Properties predicted by machine learning:

* KFe(CO₃)₂ (space group R-3, rhombohedral): ML-HSE06 hybrid DFT electronic permittivity 2.97
* Fe₂Cr(PO₄)₃ (space group R-3c, rhombohedral): ML-r2SCAN meta-GGA static dielectric constant 10.0
* BaIrSn₂Zn (space group I4mm, tetragonal): ML-r2SCAN meta-GGA bulk modulus 71 GPa
* Rh₂TiAl (space group Fm-3m, cubic), (331)-oriented surface: an ML model of the study of adsorption in HSE06 (starting from r²SCAN+rVV10's structures) adsorption energy of O by HSE06 -1.40 eV
* bilayer KF(H2O)2: ML-r²SCAN+rVV10 (remark: this method failed a lab check) work of separation 0.563 J/m²
* BaCuSeF (space group P4/nmm, tetragonal), Ni substituting for Cu (Ni_Cu): ML-HSE06 hybrid DFT (remark: further charges may be stable) transition level above valence band (0/-1) 1.83 eV
* AgScGeS₄ (space group Cmcm, orthorhombic): ML-HSE06 hybrid DFT estimated band gap 1.84 eV
* Li₄ScSbO₇ (space group P2₁, monoclinic): ML-r²SCAN, quasi-harmonic to first order mean linear thermal expansion at 300 K by r2SCAN 15.0 10⁻⁶/K
* Im-3m Ta(100) on R-3m AgScO2(01-12), fit 2: ML-r²SCAN+rVV10 (remark: this method failed a lab check) work of separation 2.67 J/m²
* Pd₈Pt₂Se (space group C2/m, monoclinic), (20-1)-oriented surface: ML-RPBE adsorption energy of S by RPBE -1.46 eV
* Cd₂OSe (space group I-42d, tetragonal), Li substituting for Cd (Li_Cd), in the growth that favours it most: ML-r²SCAN with HSE06 band edges (remark: further charges may be stable) formation energy with Fermi level in mid gap 1.38 eV
* Hf₅TaFe₆ (space group Cmmm, orthorhombic), (131)-oriented surface: ML-r2SCAN meta-GGA work function 4.35 eV
* non-crystalline Ti₀.₇₉Ba₀.₂₁O₁.₇₉: ML-r2SCAN meta-GGA (remark: a learned potential made the glass) static dielectric constant 24.3
* Ce₇Co₂Se₂ (space group Imm2, orthorhombic): ML-r2SCAN meta-GGA plasma frequency 1.24 eV
* non-crystalline Sb₀.₄₆Ge₀.₃₃Sr₀.₂₁: ML-r²SCAN+rVV10 (remark: a learned potential made the glass) formation energy -0.25 eV/atom
* C₁₀H₁₆N₂O₈Pd (space group P1, triclinic): ML-r²SCAN+rVV10 hole mass 13.1 m_e